Estimates, from a fitted model

# ML-estimated dielectric constant; ML-estimated bulk modulus B [GPa]; ML-estimated Debye temperature [K]
Cl0.4I0.6: 4.95 7.8 107
Sr2PbSi2O8: 11.4 90 402
As5BrO10: 10.5 34 278
BiZnO3: 28.4 120 312
TiLaNaO4: 39.1 110 475
HBi0.336Sb0.224: 15.4 18 163
Ag9S3O6N5 (space group Cc): 8.6 40 161
Pb2MgBa2O7: 18.1 110 317
LaCO3: 11.9 90 391
Fe3Sr2Br2O4: 10.8 57 274
Tl0.2B0.8N: 9.5 100 489
KSi3: 12.8 38 384
Al0.88B0.12N: 9.7 210 937
NiMnNd2O6: 18.5 170 426
Mo2Pr2O9: 15.6 100 353
Pb3Nb2ZnO9: 101 110 309
ZnNb2Ca3O9: 34.8 150 479
SrTiH2O4 (space group Fm-3m): 19.5 76 444
Na0.6Ag0.4CO: 6.3 32 274
BaPbSi3O9: 8.5 110 434
Gd3LaCa4O10: 21.7 120 422
SeS2: 7.0 11 164
PbSn0.36Ti0.64O3: 592 100 307
NaH2PO3: 5.2 28 391